Estimates, from a fitted model

Columns: ML-estimated elastic constant C44 [GPa]; ML-estimated thermal conductivity [W/(cm K)]
W12Hf 140 0.68
Ga0.51As0.49 59 0.458
BAu2P 28.0 0.183
CdO0.99S0.01 51 0.069
chromium dinitride 255 0.56
Mo0.1Ta0.9 78 0.359
V0.9Cr0.1 34.9 0.247
AlCu2Sn 58 0.77